Estimates from a network trained on simulations for real and hypothetical materials (not first-principles results):

InMg<sub>2</sub>LiTe<sub>4</sub>(1 0 1) (space group I-42m); ML-r2SCAN+rVV10; surface energy: 0.51 J/m²
Co<sub>2</sub>CaSrO<sub>7</sub> (space group Pna2<sub>1</sub>); ML-hybrid DFT (HSE06); electronic permittivity: 4.40
amorphous Hf50Au50 oxide; ML-r2SCAN+rVV10 (remark: a learned potential made the glass); density: 9.53 g/cm³
amorphous 45.1HfO<sub>2</sub>·32.9TiO<sub>2</sub>·12.8Y<sub>2</sub>O<sub>3</sub>·9.1Nb<sub>2</sub>O<sub>5</sub>; ML-DFT (r2SCAN) (remark: a learned potential made the glass); static dielectric constant: 22.2